Estimated by a model fitted to DFT

Within surrogate HSE06, the nearest-neighbour configuration of one Zn atom in place of a host Al atom and O at an interstitial site in α-Al2O3 in R-3c (remark: shallow levels aren't counted) is found to have a transition level above valence band (-1/-3) of 4.65 eV.
Within ML-HSE06, a nearest-neighbor pair of selenium on the oxygen site and niobium in place of one hafnium atom in monoclinic HfO2 (remark: shallow levels aren't counted) is found to have a E(-1/-2) − E_VBM of 5.58 eV.